Estimated by a model fitted to DFT

Compound	Functional	Remark	Work of separation [J/m²]
tetragonal WSi<sub>2</sub> (001)/cubic VN (100) junction	ML-r2SCAN+rVV10	-	2
hexagonal Pm (0001)/tetragonal Ba<sub>2</sub>PbO<sub>4</sub> (112) junction	ML-r2SCAN+rVV10	this method failed a lab check: work of separation	3.1
hexagonal Zr<sub>3</sub>Al<sub>3</sub>C<sub>5</sub> (0001)/cubic LaPt<sub>2</sub> (111) junction	ML-r2SCAN+rVV10	-	3.3
cubic YZn (110)/hexagonal LaCu<sub>2</sub> (10-11) junction	ML-r2SCAN+rVV10	-	2.1
Fd-3m NdMg2(100) on Im-3m K(100)	ML-r2SCAN+rVV10	-	0.7
cubic LaMg (110)/hexagonal Nb<sub>4</sub>AlC<sub>3</sub> (0001) junction	ML-r2SCAN+rVV10	-	2.8
film of Ba (110) on BaWO<sub>4</sub> (101)	ML-r2SCAN+rVV10	this method failed a lab check: a work of adhesion's change between two substrates	0.7
TaN (11-20) (P-62m)/orthorhombic GdAlO<sub>3</sub> (001) junction	ML-r2SCAN+rVV10	this method failed a lab check: work of separation	1.7
orthorhombic HfGe<sub>2</sub> (010)/cubic Nb<sub>3</sub>Ge (100) junction	ML-r2SCAN+rVV10	-	3.9
cubic NdZn (111)/cubic HoTl (111) junction	ML-r2SCAN+rVV10	-	2.5
cubic GaAs (110)/monoclinic GdNbO<sub>4</sub> (010) junction	ML-r2SCAN+rVV10	-	0.3
tetragonal TaNi<sub>2</sub> (001)/cubic Mo<sub>3</sub>Ge (100) junction	ML-r2SCAN+rVV10	-	4.7
orthorhombic TaB (010)/monoclinic Hf<sub>2</sub>Te (001) junction	ML-r2SCAN+rVV10	-	2.6
tetragonal Cu<sub>2</sub>ZnSnS<sub>4</sub> (001)/monoclinic ZnAs<sub>2</sub> (100) junction	ML-r2SCAN+rVV10	-	0.9
I41/amd Zr9S2(001) on I4/mcm Nb5Si3(100)	ML-r2SCAN+rVV10	-	4
Pm-3m BaMoO3(110) on P6/mmm VB2(10-11)	ML-r2SCAN+rVV10	-	1.6
orthorhombic SrN<sub>6</sub> (001)/tetragonal InPS<sub>4</sub> (100) junction	ML-r2SCAN+rVV10	-	0.2
P63/mmc MgMoN2(10-12) on I-42d CdSnP2(100)	ML-r2SCAN+rVV10	-	1.1
cubic Co<sub>2</sub>MnGa (110)/cubic NdPt<sub>2</sub> (110) junction	ML-r2SCAN+rVV10	-	3.4
cubic SmRh (110)/trigonal TiS<sub>2</sub> (0001) junction	ML-r2SCAN+rVV10	this method failed a lab check: work of separation	2
cubic ScAl<sub>3</sub> (110)/cubic Co<sub>2</sub>MnSi (110) junction	ML-r2SCAN+rVV10	-	3.6
P6/mmm YSi2(10-10) on Pm-3m Cu3Au(110)	ML-r2SCAN+rVV10	-	2.7
cubic GeTe (100)/cubic CdO (100) junction	ML-r2SCAN+rVV10	-	0.8
I4/mcm Ta5Si3(110) on Pnma GeSe(100)	ML-r2SCAN+rVV10	this method failed a lab check: work of separation	2.5